Estimates for ideal, clean interfaces

## film of Sc₃InN(110) on Ta₃B₂(110)
ML-predicted r2SCAN+rVV10 results
work of separation: 3.17 J/m²

## film of Bi₂Ir₂O₇(110) on K₂S(110)
ML-predicted r2SCAN+rVV10 results
remark: this method failed a lab check: work of separation
work of separation: 1.19 J/m²

## Pm-3m Ti3AlN(110) on F-43m LiAlSi(110)
ML-predicted r2SCAN+rVV10 results
remark: this method failed a lab check: work of separation
work of separation: 2.87 J/m²

## Pm-3m YAg(100) on P-62m TaN(10-11)
ML-predicted r2SCAN+rVV10 results
work of separation: 3.18 J/m²

## film of Mg₂V₂O₇(001) on BaSe(100)
ML-predicted r2SCAN+rVV10 results
work of separation: 0.51 J/m²

## film of tetragonal YSi₂(103) on tetragonal GeO₂(100)
ML-predicted r2SCAN+rVV10 results
remark: this method failed a lab check: work of separation
work of separation: 0.94 J/m²

## film of α-W(111) on ZrB₂(101̄1)
ML-predicted r2SCAN+rVV10 results
work of separation: 3.88 J/m²

## film of Ti₃O(101̄0) on MoC(112̄0)
ML-predicted r2SCAN+rVV10 results
work of separation: 4.83 J/m²

## film of YAg(100) on NdPt₂(110)
ML-predicted r2SCAN+rVV10 results
work of separation: 3.56 J/m²

## film of hexagonal C(0001) on Ru₇B₃(0001)
ML-predicted r2SCAN+rVV10 results
work of separation: 1.22 J/m²

## film of Cd(0001) on Ni₃S₂(011̄2)
ML-predicted r2SCAN+rVV10 results
work of separation: 1.73 J/m²

## film of YB₂(101̄1) on NbSe₂(0001)
ML-predicted r2SCAN+rVV10 results
work of separation: 1.78 J/m²